Estimated by a model fitted to DFT

Crystal; Symmetry; System; Method; Remark; Result
wurtzite gallium nitride; -; Ga–Co complex (Ga_i–Co_i); ML-HSE; -; binding energy (positive if they attract) (Co_i(+1) + Ga_i(+1) + 2 e⁻ → Co_i–Ga_i(0)) 0.67 eV
2H-molybdenum disulfide; P63/mmc, #194; Ti–Te complex (TiMo–TeS); ML-estimated HSE; -; binding energy (positive if they attract) (Te_S(0) + Ti_Mo(-1) → Te_S–Ti_Mo(-1)) 0.24 eV
h-boron nitride; P63/mmc, #194; Ni–Ge complex (Ni_i–Ge_B); ML-predicted HSE; -; binding energy (positive if they attract) (Ge_B(+1) + Ni_i(0) → Ge_B–Ni_i(+1)) 0.86 eV
carbon; Fd-3m, #227; Fe–Cd complex (Fe_i–Cd_C); surrogate HSE; -; binding energy (positive if they attract) (Fermi level at the valence band's top) 2.12 eV
tetragonal tin monoxide; -; Ti hopping between interstitial positions, +4 charge state; surrogate HSE; -; migration barrier 1.07 eV
monoclinic HfO2; P21/c; P on O's site next to a vacancy of O; ML-estimated HSE; -; binding energy (positive if they attract) (Fermi level at the conduction band's bottom) 0.19 eV
alpha-alumina; -; Ni–Fe complex (Ni_i–Fe_Al); ML-HSE; shallow levels aren't counted; transition level below conduction band (0/-1) 3.22 eV
bulk 2H-tungsten disulfide; -; Y hopping between interstitial positions, +3 charge state; surrogate r²SCAN; -; migration barrier 1.56 eV
zincblende Si0.5Ge0.5; F-43m, #216; C–Ba complex (CSi–BaSi), an ordered alloy; ML-estimated HSE; -; binding energy (positive if they attract) (Ba_Si(0) + C_Si(0) → Ba_Si–C_Si(0)) 0.82 eV
hexagonal La2O3; P-3m1; interstitial Cl next to interstitial La; ML-predicted HSE; shallow levels aren't counted; transition level above valence band (0/-2) 5.05 eV
low quartz (silica); -; H–Cr complex (H_i–Cr_i); ML-predicted HSE; shallow levels aren't counted; transition level below conduction band (+1/0) 3.14 eV
rutile titanium dioxide; P42/mnm, #136; Si–Ag complex (SiTi–AgTi); ML-HSE; -; binding energy (positive if they attract) (between neutral defects) 0.42 eV
wurtzite zinc oxide; P63mc, #186; vacancy–Ca complex (VO–CaZn); estimated HSE; -; binding energy (positive if they attract) (between neutral defects) -0.1 eV
ordered Hf0.5Zr0.5O2; Pc, #7; S–F complex (SO–FO), an ordered alloy; estimated HSE; -; binding energy (positive if they attract) (F_O(+1) + S_O(0) → F_O–S_O(+1)) 0.21 eV
zincblende cadmium telluride; -; C–Br complex (C_i–Br_Te); ML-HSE; shallow levels aren't counted; transition level above valence band (+3/+1) 0.03 eV
rhombohedral perovskite lanthanum aluminate; -; Sb–As complex (SbAl–AsAl); surrogate HSE; -; binding energy (positive if they attract) (Fermi level at the valence band's top) -0.46 eV
silicon-I; -; Fe–S complex (Fe_i–S_Si); ML-predicted HSE; shallow levels aren't counted; transition level below conduction band (+2/+1) 0.82 eV
InGaZnO4; P2/m; La on Zn's site next to interstitial F, an ordered alloy; estimated HSE; shallow levels aren't counted; transition level above valence band (+1/0) 0.53 eV
4H-SiC; P63mc; Pt on C's site next to a vacancy of C; surrogate HSE; shallow levels aren't counted; transition level above valence band (+1/0) 1.48 eV
cubic gallium arsenide; -; O–Co complex (O_i–Co_i); estimated HSE; -; binding energy (positive if they attract) (Co_i(+1) + O_i(0) → Co_i–O_i(+1)) 0.27 eV
ZB indium phosphide; -; O–As complex (OP–AsIn); surrogate HSE; -; binding energy (positive if they attract) (As_In(0) + O_P(0) + e⁻ → As_In–O_P(-1)) 1.22 eV
monoclinic zirconia; P21/c, #14; Zn–F complex (ZnZr–FO); estimated HSE; -; binding energy (positive if they attract) (between neutral defects) 4.55 eV
2H-WSe2; P63/mmc; B on W's site next to P on Se's site; ML-HSE; -; binding energy (positive if they attract) (B_W(0) + P_Se(-1) → B_W–P_Se(-1)) 0.32 eV
rutile germanium dioxide; -; Cl–Fe complex (Cl_i–Fe_Ge); ML-predicted HSE; -; binding energy (positive if they attract) (Fe_Ge(-1) + Cl_i(+1) → Fe_Ge–Cl_i(0)) 1.01 eV